ML-HSE06+SOC gives the interface of GaP with In<sub>0.3125</sub>Al<sub>0.4375</sub>Ga<sub>0.25</sub>As on a (001) AlAs<sub>0.4375</sub>Sb<sub>0.5625</sub> substrate (remark: this method failed a lab check) a conduction-band edge of the second layer above that of the first layer of 0.2 eV.
ML-HSE06+SOC gives In0.9375Ga0.0625As/AlAs0.25Sb0.75 on AlP(110) (remark: this method failed a lab check) a conduction-band edge of the second layer above that of the first layer of 0.3 eV.
ML-HSE06+SOC gives the interface of Zn<sub>0.5625</sub>Cd<sub>0.4375</sub>Se with In<sub>0.1875</sub>Al<sub>0.8125</sub>As<sub>0.5</sub>Sb<sub>0.5</sub> on a (001) InP substrate (remark: this method failed a lab check) a conduction-band edge of the second layer above that of the first layer of 0.8 eV.
ML-HSE06+SOC predicts that the interface of In<sub>0.375</sub>Al<sub>0.125</sub>Ga<sub>0.5</sub>As<sub>0.8125</sub>P<sub>0.1875</sub> with Al<sub>0.5625</sub>Ga<sub>0.4375</sub>As<sub>0.5</sub>Sb<sub>0.5</sub> on a (001) GaAs substrate (remark: this method failed a lab check) has a conduction-band edge of the second layer above that of the first layer of 0.3 eV.
ML-HSE06+SOC gives the interface of In<sub>0.1875</sub>Al<sub>0.125</sub>Ga<sub>0.6875</sub>As with GaAs<sub>0.9375</sub>Sb<sub>0.0625</sub> on a (001) GaAs substrate (remark: this method failed a lab check) a conduction-band edge of the second layer above that of the first layer of 0.0 eV.
ML-HSE06+SOC predicts that the interface of Al<sub>0.8125</sub>Ga<sub>0.1875</sub>N with In<sub>0.25</sub>Al<sub>0.5</sub>Ga<sub>0.25</sub>N on a (10−10) In<sub>0.1875</sub>Ga<sub>0.8125</sub>N substrate (remark: this method failed a lab check) has a conduction-band edge of the second layer above that of the first layer of -0.9 eV.
ML-HSE06+SOC gives the interface of Al<sub>0.6875</sub>Ga<sub>0.3125</sub>As<sub>0.375</sub>Sb<sub>0.625</sub> with In<sub>0.25</sub>Al<sub>0.75</sub>As<sub>0.5</sub>Sb<sub>0.5</sub> on a (001) InAs substrate (remark: this method failed a lab check) a conduction-band edge of the second layer above that of the first layer of 0.0 eV.
ML-HSE06+SOC predicts that the interface of In<sub>0.5625</sub>Ga<sub>0.4375</sub>As with Cd<sub>0.3125</sub>Mg<sub>0.6875</sub>S<sub>0.875</sub>Te<sub>0.125</sub> on a (001) Zn<sub>0.125</sub>Mg<sub>0.875</sub>Se substrate (remark: this method failed a lab check) has a conduction-band edge of the second layer above that of the first layer of 0.7 eV.